Machine-learning estimates, not calculations

Crystal  Functional  Remark  Result
film of monoclinic MoO2(010) on Ta2C(0001)  ML-r2SCAN+rVV10  -  work of separation (WoS) 4.1 J m-2
Fe(110)–TiN(110) (rock salt structure) interface  ML-r2SCAN+rVV10  this method has passed no lab check, and failed one on pairs that react  interfacial cleavage energy 3.59 J m-2
film of LaCuO3(10-14) on ZnTe(110)  ML-r2SCAN+rVV10  this method failed a lab check: work of separation  work of separation (WoS) 0.8 J m-2
film of LiO(0001) on PtF4(100)  ML-r2SCAN+rVV10  -  work of separation (WoS) 1.72 J m-2
film of WB(001) on VP(10-10)  ML-r2SCAN+rVV10  -  work of separation (WoS) 3.87 J m-2
Al3Sc(111) on HfO2(210) (polar orthorhombic hafnia structure)  ML-r2SCAN+rVV10  this method failed a lab check: a work of adhesion's change between two substrates  interfacial cleavage energy 1.43 J m-2
Fm-3m KH(110) on C2/c Nb2O5(001)  ML-r2SCAN+rVV10  -  work of separation (WoS) 0.88 J m-2
film of LaVO4(001) on Ba2ZrS4(001)  ML-r2SCAN+rVV10  -  work of separation (WoS) 0.8 J m-2